Machine-learning estimates, not calculations

YCrO3(001)/Si3Ge(110) [diamond structure (100)]; surrogate r²SCAN+rVV10; work of separation: 1.6 J/m^2
CrB4(101)/TbMg(110); surrogate r²SCAN+rVV10; work of separation: 3.1 J/m^2
TiB2(0001)/InP(111)B; surrogate r²SCAN+rVV10 (remark: this method failed a lab check: work of separation); work of separation: 3.8 J/m^2
PdCoO2(0001)/AlGaN2(100) [wurtzite (11-20)]; surrogate r²SCAN+rVV10 (remark: this method failed a lab check: work of separation); work of separation: 3.5 J/m^2
NdHg(111)/Bi(01-12); surrogate r²SCAN+rVV10; work of separation: 1.5 J/m^2
YCu5(10-10)/Sm(0001); surrogate r²SCAN+rVV10; work of separation: 2.6 J/m^2
Li3Sb(110)/orthorhombic BaTiO3(010); surrogate r²SCAN+rVV10; work of separation: 1 J/m^2
TiW(100) [bcc (100)]/YB6(110); surrogate r²SCAN+rVV10; work of separation: 4.8 J/m^2